ML-HSE06 predicts that the CdPSSe2(021) surface (space group C2/m) (from the bulk band edges) has an ionization energy of 6.2 eV.

ML-HSE06 predicts that the CrFeLa2O6(21-1) surface (space group P21/c) (from the bulk band edges) has an ionization energy of 6.1 eV.

ML-HSE06 predicts that the NdRbS4(100) surface (space group P4/nbm) (from the bulk band edges) (remark: 4f levels left out) has an ionization energy of 4.7 eV.

ML-r2SCAN predicts that the O3SnSr(11-20) surface (space group R-3c) (from the bulk band edges) has an ionization energy of 7.0 eV.

ML-r2SCAN gives the La2LiO6V(10-3) surface (space group C2) (from the bulk band edges) an ionization energy of 6.2 eV.

ML-HSE06 predicts that the CuK2O6Pt2(010) surface (space group C2/m) (from the bulk band edges) has an ionization energy of 4.7 eV.

ML-r2SCAN+rVV10 gives the BeCa2Te9Zn6(211) surface (space group F-43m) (from the bulk band edges) an ionization energy of 5.5 eV.

ML-HSE06 predicts that the O2Sr(210) surface (space group Pna21) (from the bulk band edges) has an ionization energy of 5.2 eV.